Surrogate-model predictions

Task: estimate the ML-HSE06 result for one Mg atom in place of a host Hf atom and Ti on the Zr sublattice side by side in HfZrO4 [Pc] (an ordered alloy).
Answer: binding energy (positive if they attract) (Mg_Hf(+1) + Ti_Zr(+1) → Mg_Hf–Ti_Zr(+2)) 0.26 eV

Task: estimate the ML-HSE06 result for Sn on the Ga site beside a Fe_Ga substitution in zinc-blende GaAs (remark: shallow levels aren't counted).
Answer: thermodynamic +1/0 level above the valence band 0.22 eV

Task: estimate the surrogate HSE06 result for substitutional O on the Ge sublattice beside B at a Ge site in germanium.
Answer: pair binding energy (B_Ge(-1) + O_Ge(+1) → B_Ge–O_Ge(0)) 0.4 eV

Task: estimate the ML-predicted HSE06 result for substitutional manganese on the aluminum sublattice next to nitrogen substituting for oxygen in theta-Al2O3 [C2/m] (remark: shallow levels aren't counted).
Answer: ε(-1/-2) above the valence band maximum 4.68 eV

Q: What does ML-estimated HSE06 give for Bi on Si's site next to Lu on Si's site in diamond cubic Si [Fd-3m]?
A: The charge-neutral pair binding energy is 1.29 eV.

Q: What does estimated HSE06 give for the interstitial Mo atom [+1] in InGaAs2 (ordered zinc-blende)?
A: The migration barrier is 0.76 eV.

Task: estimate the ML-estimated HSE06 result for Mg on Zn's site next to interstitial F in sphalerite (ZnS) (remark: shallow levels aren't counted).
Answer: +1/0 level, VBM-referenced 0.22 eV

Q: What does surrogate HSE06 give for substitutional Y on the Hf site and the Mg_Hf substitutional defect on neighbouring sites in hafnon, HfSiO4?
A: The binding energy (positive if they attract) (Mg_Hf(+1) + Y_Hf(0) → Mg_Hf–Y_Hf(+1)) is 0.54 eV.

Task: estimate the ML-estimated HSE06 result for a complex of a vanadium interstitial and chlorine on the oxygen site in α-BeO (remark: shallow levels aren't counted).
Answer: (3+/2+) charge transition level below the CBM 5.74 eV

Task: estimate the ML-predicted HSE06 result for As on C's site next to interstitial Cr in 3C-SiC.
Answer: energy gain upon As_C(+1) + Cr_i(+2) → As_C–Cr_i(+3) -0.74 eV

Q: What does ML-HSE06 give for the O vacancy immediately neighbouring Ba at a site normally held by Si in alpha-quartz SiO2 [P3221] (remark: shallow levels aren't counted)?
A: The 0/-1 level, VBM-referenced is 4.86 eV.

Task: estimate the ML-predicted r2SCAN result for S migration by the interstitial mechanism in ZnSe [F-43m] (zinc-blende, charge 0).
Answer: migration barrier 0.78 eV

Q: What does ML-predicted r2SCAN give for the +2 state of diffusing Zr interstitials in CaF2 [Fm-3m] (fluorite-type)?
A: The migration barrier is 2.37 eV.

Task: estimate the surrogate HSE06 result for the Si_O-F_i pair in monoclinic ZrO2 [P21/c].
Answer: reaction energy gain for Si_O(0) + F_i(-1) → Si_O–F_i(-1) 1.36 eV

Q: What does estimated r2SCAN give for interstitial S atoms with charge -2 in LiTaO3 [R3c] (rhombohedral)?
A: The long-range migration barrier is 1.23 eV.

Q: What does ML-estimated r2SCAN give for Ti_int, q = +1 in GaN [P63mc] (wurtzite)?
A: The migration barrier is 1.8 eV.